{"compound": "monoclinic scandium zirconium carbide (Sc₄Zr₆C₉)", "space_group": "C2/m", "system": "(40-1) surface plane", "method": "ML-r²SCAN", "work function [eV]": 3.85}